Estimates for ideal, clean interfaces

* BaNb₇O₉ (001)/TbAs (100) interface: estimated r²SCAN+rVV10 work of separation 1.7 J/m²
* Al (110)/CuAl₂ (101) interface: estimated r²SCAN+rVV10 work of separation 1.91 J/m²
* Cmcm YGe3(010) on P63mc ZnS(10-10): estimated r²SCAN+rVV10 (remark: this method failed a lab check: work of separation) work of separation 1.58 J/m²
* Pm-3m PrMg(100) on Fm-3m AgBr(100): estimated r²SCAN+rVV10 (remark: this method failed a lab check: work of separation) work of separation 1.96 J/m²
* Cmcm ScGe(010) on I4/mmm La2BiO2(103): estimated r²SCAN+rVV10 work of separation 1.33 J/m²
* Ag (110)/TaNi₃ (100) interface: estimated r²SCAN+rVV10 work of separation 2.79 J/m²
* FeRh (110)/TaN (10-11) [P-62m] interface: estimated r²SCAN+rVV10 work of separation 3.37 J/m²
* Pm (0001)/TiGe₂ (010) interface: estimated r²SCAN+rVV10 work of separation 2.49 J/m²